{"formula": "Al8P15As9", "sg": "P-4m2", "xc": "ML-r2SCAN, quasi-harmonic to first order", "mean linear thermal expansion coefficient at 300 K from r2SCAN [ppm/°C]": 4.1}
{"formula": "Zn2GeN2", "sg": "P1", "xc": "ML-r²SCAN", "orientation-averaged linear expansion coefficient α(300 K) [ppm/°C]": 8.3}
{"formula": "Y2PtAl3", "sg": "R-3m", "xc": "ML-r2SCAN, quasi-harmonic to first order", "mean linear thermal expansion coefficient at 300 K from r2SCAN [ppm/°C]": 10.8}
{"formula": "Fe2CoB", "sg": "I-4", "xc": "ML-r2SCAN, quasi-harmonic to first order", "mean linear thermal expansion coefficient at 300 K from r2SCAN [ppm/°C]": 10.1}
{"formula": "TaTeSe", "sg": "C2/m", "xc": "ML-r2SCAN+rVV10", "orientation-averaged linear expansion coefficient α(300 K) [ppm/°C]": 14.1}
{"formula": "Ca12CoMn3Zr16O48", "sg": "P1", "xc": "ML-r2SCAN, quasi-harmonic to first order", "mean linear thermal expansion coefficient at 300 K from r2SCAN [ppm/°C]": 7.9}
{"formula": "Zr3SnO8", "sg": "I-42m", "xc": "ML-r2SCAN, quasi-harmonic to first order", "mean linear thermal expansion coefficient at 300 K from r2SCAN [ppm/°C]": 10.2}
{"formula": "HfTi2MnCo8", "sg": "R3m", "xc": "ML-r²SCAN", "orientation-averaged linear expansion coefficient α(300 K) [ppm/°C]": 9.6}
{"formula": "YTa7Sb6O34", "sg": "P-6c2", "xc": "ML-r²SCAN", "orientation-averaged linear expansion coefficient α(300 K) [ppm/°C]": 2.7}
{"formula": "Tm13Zn2", "sg": "C2/m", "xc": "ML-r2SCAN+rVV10, quasi-harmonic to first order", "mean linear thermal expansion coefficient at 300 K from r2SCAN [ppm/°C]": 9.8}
{"formula": "Be2SnGeP4", "sg": "I-4", "xc": "ML-r2SCAN, quasi-harmonic to first order", "mean linear thermal expansion coefficient at 300 K from r2SCAN [ppm/°C]": 5.4}
{"formula": "BaSrAgAu", "sg": "F-43m", "xc": "ML-r²SCAN", "orientation-averaged linear expansion coefficient α(300 K) [ppm/°C]": 20.7}
{"formula": "Y6Ti2Ga2N9", "sg": "R-3m", "xc": "ML-r²SCAN", "orientation-averaged linear expansion coefficient α(300 K) [ppm/°C]": 8.8}
{"formula": "KAlAg8F14", "sg": "P2", "xc": "ML-r²SCAN", "orientation-averaged linear expansion coefficient α(300 K) [ppm/°C]": 21.1}
{"formula": "ZnY2O4", "sg": "Fd-3m", "xc": "ML-r2SCAN, quasi-harmonic to first order", "mean linear thermal expansion coefficient at 300 K from r2SCAN [ppm/°C]": 8.3}
{"formula": "MnScGaS4", "sg": "Pnma", "xc": "ML-r2SCAN+rVV10", "orientation-averaged linear expansion coefficient α(300 K) [ppm/°C]": 9.5}
{"formula": "LuNbO4", "sg": "I41/a", "xc": "ML-r²SCAN", "orientation-averaged linear expansion coefficient α(300 K) [ppm/°C]": 8.7}
{"formula": "Be3Al2Ge6O18", "sg": "P2/c", "xc": "ML-r2SCAN, quasi-harmonic to first order", "mean linear thermal expansion coefficient at 300 K from r2SCAN [ppm/°C]": 3.8}
{"formula": "CaSi2", "sg": "R-3m", "xc": "ML-r²SCAN", "orientation-averaged linear expansion coefficient α(300 K) [ppm/°C]": 9.2}
{"formula": "SrIr6Si4", "sg": "P-6m2", "xc": "ML-r2SCAN, quasi-harmonic to first order", "mean linear thermal expansion coefficient at 300 K from r2SCAN [ppm/°C]": 7.0}
{"formula": "Co2GaB", "sg": "Cmcm", "xc": "ML-r2SCAN, quasi-harmonic to first order", "mean linear thermal expansion coefficient at 300 K from r2SCAN [ppm/°C]": 11.1}
{"formula": "Co3OsB4", "sg": "Pmmm", "xc": "ML-r2SCAN, quasi-harmonic to first order", "mean linear thermal expansion coefficient at 300 K from r2SCAN [ppm/°C]": 7.4}
{"formula": "SrAmF4", "sg": "I41/amd", "xc": "ML-r2SCAN, quasi-harmonic to first order", "mean linear thermal expansion coefficient at 300 K from r2SCAN [ppm/°C]": 18.6}
{"formula": "InAl4As5", "sg": "Imm2", "xc": "ML-r2SCAN+rVV10, quasi-harmonic to first order", "mean linear thermal expansion coefficient at 300 K from r2SCAN [ppm/°C]": 4.5}